melt-quenched amorphous Si-Te-Bi-O (cation ratio Si:Te:Bi = 60:32:8) / ML-r2SCAN+rVV10 (remark: a learned potential made the glass) / ΔE_form: -2.2 eV atom⁻¹
melt-quenched amorphous tantalum-germanium-tellurium-selenium (18 at.% Ta, 28 at.% Ge, 35 at.% Te and 19 at.% Se) / ML-r2SCAN+rVV10 (remark: a learned potential made the glass) / ΔE_form: -0.2 eV atom⁻¹
amorphous Zn57Co43 oxide / ML-r2SCAN+rVV10 (remark: a learned potential made the glass) / ΔE_form: -1.6 eV atom⁻¹
melt-quenched amorphous Ta-Hf-La-O (cation ratio Ta:Hf:La = 41:38:21) / ML-r2SCAN+rVV10 (remark: a learned potential made the glass) / ΔE_form: -3.5 eV atom⁻¹
melt-quenched amorphous Al-P-O (cation ratio Al:P = 69:31) / ML-r2SCAN+rVV10 (remark: a learned potential made the glass) / ΔE_form: -2.9 eV atom⁻¹
melt-quenched amorphous Lu29Sc15.6O32.1N23.2 / ML-r2SCAN+rVV10 (remark: a learned potential made the glass) / ΔE_form: -2.8 eV atom⁻¹
melt-quenched amorphous aluminum-silicon-selenium-sulfur (35 at.% Al, 11 at.% Si, 23 at.% Se and 31 at.% S) / ML-r2SCAN+rVV10 (remark: a learned potential made the glass) / ΔE_form: -0.9 eV atom⁻¹
amorphous Ge3Co1Se95Te1 / ML-r2SCAN+rVV10 (remark: a learned potential made the glass) / ΔE_form: 0.1 eV atom⁻¹
melt-quenched amorphous Al-Hf-La-Si-O (cation ratio Al:Hf:La:Si = 34:27:23:16) / ML-r2SCAN+rVV10 (remark: a learned potential made the glass) / ΔE_form: -3.5 eV atom⁻¹
melt-quenched amorphous Ti-B-O (cation ratio Ti:B = 57:43) / ML-r2SCAN+rVV10 (remark: a learned potential made the glass) / ΔE_form: -3.0 eV atom⁻¹
melt-quenched amorphous zirconium-carbon-nitrogen (4 at.% Zr, 58 at.% C and 38 at.% N, ρ = 2.889 g/cm³) / ML-r2SCAN+rVV10 (remark: a learned potential made the glass) / ΔE_form: 0.0 eV atom⁻¹
melt-quenched amorphous Sn-Ga-Zn-Al-O (cation ratio Sn:Ga:Zn:Al = 29:24:24:23) / ML-r2SCAN+rVV10 (remark: a learned potential made the glass) / ΔE_form: -2.1 eV atom⁻¹
melt-quenched amorphous Si22.2B12.9La5.3O35.1N24.4 / ML-r2SCAN+rVV10 (remark: a learned potential made the glass) / ΔE_form: -2.1 eV atom⁻¹
amorphous Si80Mg15B5 oxynitride with 76% N / ML-r2SCAN+rVV10 (remark: a learned potential made the glass) / ΔE_form: -1.5 eV atom⁻¹
melt-quenched amorphous W-In-Si-O (cation ratio W:In:Si = 40:32:28) / ML-r2SCAN+rVV10 (remark: a learned potential made the glass) / ΔE_form: -2.3 eV atom⁻¹
melt-quenched amorphous gallium-selenium (54 at.% Ga and 46 at.% Se) / ML-r2SCAN+rVV10 (remark: a learned potential made the glass) / ΔE_form: -0.5 eV atom⁻¹
melt-quenched amorphous yttrium-nitrogen (68 at.% Y and 32 at.% N, ρ = 2.208 g/cm³) / ML-r2SCAN+rVV10 (remark: a learned potential made the glass) / ΔE_form: -1.0 eV atom⁻¹
amorphous Ba49Y26Ti13Sc12 oxide / ML-r2SCAN+rVV10 (remark: a learned potential made the glass) / ΔE_form: -3.4 eV atom⁻¹
amorphous Co47B29Al24 oxide / ML-r2SCAN+rVV10 (remark: a learned potential made the glass) / ΔE_form: -2.3 eV atom⁻¹
amorphous Ge30As22Te48 / ML-r2SCAN+rVV10 (remark: a learned potential made the glass) / ΔE_form: 0.1 eV atom⁻¹
melt-quenched amorphous Ge24.2Al8.2Y6.6O41.4N19.5 / ML-r2SCAN+rVV10 (remark: a learned potential made the glass) / ΔE_form: -1.9 eV atom⁻¹
melt-quenched amorphous Hf-Te-Y-B-O (cation ratio Hf:Te:Y:B = 54:31:9:6) / ML-r2SCAN+rVV10 (remark: a learned potential made the glass) / ΔE_form: -2.8 eV atom⁻¹
melt-quenched amorphous B0.747C0.084N0.169:H (17 at.% H, ρ = 2.010 g/cm³) / ML-r2SCAN+rVV10 (remark: a learned potential made the glass) / ΔE_form: -0.1 eV atom⁻¹
melt-quenched amorphous La-Sr-O (cation ratio La:Sr = 73:27) / ML-r2SCAN+rVV10 (remark: a learned potential made the glass) / ΔE_form: -3.5 eV atom⁻¹